| Compound | Space group | System | Functional | Ionization energy [eV] |
|---|---|---|---|---|
| KIrS2 | P-3m1 | (0001) surface | ML-r2SCAN | 1.24 |
| ZrLi11As5 | Cm | (51-2)-oriented surface | ML-r2SCAN | 3.58 |
| Mn3SiO8 | P1 | (-111)-oriented surface | ML-r2SCAN | 7.24 |
| ScFe2SbS5 | C2/m | (51-1)-oriented surface | ML-r²SCAN+rVV10 | 5.00 |